Formula; Symmetry; System; Functional; Remark; Result
SmBiS3; Pnma; -; ML-r2SCAN meta-GGA; -; bulk modulus B_0 61 GPa
amorphous In28Te6As66; -; -; ML-r2SCAN+rVV10; a learned potential made the glass; ρ 5.75 g cm⁻³
GeIrO2; R-3m; Ir and Ge on each other's sites, charge: 0; ML-r2SCAN+U; -; antisite pair formation energy (nearby sites) 2.37 eV
CuPd(110) on MgO(110) (rock salt structure); -; -; ML-r2SCAN+rVV10; this method failed a lab check; work of separation W_sep 1.93 J m⁻²
Na4OPd2 (101); Pmma, No. 51; -; ML-r2SCAN meta-GGA; -; E_ad of O using r²SCAN -0.03 eV
O8PtRu3; P4_2/mnm, No. 136; -; ML-r2SCAN+U; -; formation energy -1.09 eV/atom
BaCs2S4Si; I222, No. 23; -; ML-r2SCAN meta-GGA; without LO-TO splitting; highest phonon wavenumber at q = 0 (without LO–TO splitting) 499 cm⁻¹
1L-HfS2/Tl(10-10); -; -; ML-r2SCAN+rVV10; -; work per unit area to rigidly separate the interface 0.50 J m⁻²
1L-ZrNCl/As(0001); -; -; ML-r2SCAN+rVV10 with HSE06 band edges; this method failed a lab check; Schottky barrier to the conduction band 0.25 eV
a-ZrO2 with a CaCd overlayer; -; -; ML-r2SCAN meta-GGA; a learned potential made the glass; unrelaxed W_ad 2.79 J m⁻²
Cs2Mg3O8Y2; P1, No. 1; -; ML-HSE06 hybrid DFT; -; formation energy -2.47 eV/atom
amorphous Ta2O5 on Si3Ge; -; -; ML-r2SCAN with hybrid band edges; "a learned potential made the glass; this method failed a lab check"; electron tunneling barrier 0.79 eV
HfSi in contact with AlGaN2(000-1); -; -; ML-r2SCAN meta-GGA; -; interfacial energy σ 0.50 J m⁻²
amorphous As22P20Si58; -; -; ML-r2SCAN meta-GGA; a learned potential made the glass; ε(0) 13.6
monolayer MoSSe (S side down) on Au(111); -; -; ML-r2SCAN+rVV10; -; work per unit area to rigidly separate the interface 0.64 J m⁻²
amorphous Sb48S42Te10; -; -; ML-r2SCAN with HSE06's shift; "a learned potential made the glass; this method failed a lab check"; estimated Tauc gap 0.95 eV